Machine-learning estimates for materials that may not exist (not first-principles results)

Compound	Space group	Case	Functional	Tensile surface stress averaged over directions [N/m]
BaYMnS4	P-1	(100) slab	ML-r2SCAN	0.37
Cu2Sc3	Fdd2	(132) slab	ML-r2SCAN	0.96
Ni2Zr5	I4/mmm	(101) slab	ML-r2SCAN	1.91
CaIr5Al6	Cmmm	(100) slab	ML-r2SCAN	1.97
GaScO3	Pna2_1	(010) slab	ML-r2SCAN	0.72
K6TaO8	Fm-3m	(111) slab	ML-r2SCAN	0.19
Li2TiN2	I41/acd	(110) surface	ML-r²SCAN+rVV10	0.63
Sr2IrZn3Ga4	P-4m2	(112) slab	ML-r2SCAN	0.83
K3Ba2F7	C2	(001) slab	ML-r²SCAN+U	0.10
ScNb2Cu2Mo2O11	P-1	(110) slab	ML-r²SCAN+U	0.51
Li2FeGeO4	Pmn2_1	(110) slab	ML-r²SCAN+U	-0.35
La3Rh3Zn	Cmcm	(010) slab	ML-r2SCAN	1.55
Fe3Ir	C2221	(110) surface	ML-r2SCAN	1.80
LiSr2InGe2	Pnma	(100) surface	ML-r2SCAN	0.61
Sr2Pt2SnO8	C2/m	(010) slab	ML-r²SCAN+U	0.24
KNa2Au2	P42/mnm	(110) surface	ML-r2SCAN	0.25
Nb9O21(AsO4)	I-4	(213) slab	ML-r2SCAN	0.93
La6NbO12	R-3	(0001) slab	ML-r2SCAN	1.43
Mo5As	Cmmm	(001) surface	ML-r2SCAN	2.57
Ba3In4Te9	P-1	(010) slab	ML-r2SCAN	0.19
BaCaHf2Se6	C2	(001) surface	ML-r2SCAN	-0.07
Mg2Si5O12	Pmma	(100) slab	ML-r2SCAN	0.51
YNiC2	Amm2	(100) surface	ML-r2SCAN	0.54
CaPtZnSn2	P4/nmm	(100) slab	ML-r2SCAN	1.35